# Estimates from a network trained on simulations for materials that may not exist (not first-principles results)

non-crystalline HfBON (26.1 at.% Hf, 14.7 at.% B, 29.6 at.% O and 29.6 at.% N) by ML-r2SCAN+rVV10 (remark: a learned potential made the glass) => density 7.90 g/cm3
amorphous Co73Ti15B6Si6 by ML-r2SCAN (remark: a learned potential made the glass) => density 7.72 g/cm3
non-crystalline HfYON (26.5 at.% Hf, 13.7 at.% Y, 32.3 at.% O and 27.5 at.% N) by ML-r2SCAN+rVV10 (remark: a learned potential made the glass) => density 8.26 g/cm3
non-crystalline tantalum lanthanum hafnium oxide (La/(Ta+La+Hf) = 0.14, Hf/(Ta+La+Hf) = 0.12) by ML-r2SCAN+rVV10 (remark: a learned potential made the glass) => density 7.68 g/cm3
amorphous Fe28Co28B32Cr12 by ML-r2SCAN (remark: a learned potential made the glass) => density 7.30 g/cm3
non-crystalline HfLaAlZrON (12.5 at.% Hf, 11.3 at.% La, 8.5 at.% Al, 8.1 at.% Zr, 37.6 at.% O and 22.1 at.% N) by ML-r2SCAN+rVV10 (remark: a learned potential made the glass) => density 6.68 g/cm3
amorphous Ca68Sr17Mg10Hf5 by ML-r2SCAN (remark: a learned potential made the glass) => density 2.22 g/cm3
amorphous In70Zn21Ga9 oxide by ML-r2SCAN+rVV10 (remark: a learned potential made the glass) => density 6.56 g/cm3
amorphous Ti60As40 oxide by ML-r2SCAN+rVV10 (remark: a learned potential made the glass) => density 3.90 g/cm3
amorphous Si89Fe11 oxynitride with 79% N by ML-r2SCAN+rVV10 (remark: a learned potential made the glass) => density 3.17 g/cm3
non-crystalline Te-As-Nb (21 at.% As and 13 at.% Nb, balance Te) by ML-r2SCAN+rVV10 (remark: a learned potential made the glass) => density 5.47 g/cm3
non-crystalline As-Se-Ge (27 at.% Se and 12 at.% Ge, balance As) by ML-r2SCAN+rVV10 (remark: a learned potential made the glass) => density 4.61 g/cm3
non-crystalline titanium indium silicon oxide (In/(Ti+In+Si) = 0.18, Si/(Ti+In+Si) = 0.18) by ML-r2SCAN+rVV10 (remark: a learned potential made the glass) => density 4.11 g/cm3
non-crystalline SiLuON (31.8 at.% Si, 9.5 at.% Lu, 20.6 at.% O and 38.2 at.% N) by ML-r2SCAN+rVV10 (remark: a learned potential made the glass) => density 4.48 g/cm3
non-crystalline AlSiON (21.8 at.% Al, 15.8 at.% Si, 58.7 at.% O and 3.7 at.% N) by ML-r2SCAN+rVV10 (remark: a learned potential made the glass) => density 2.78 g/cm3
amorphous Fe31Ni61Al8 by ML-r2SCAN (remark: a learned potential made the glass) => density 8.05 g/cm3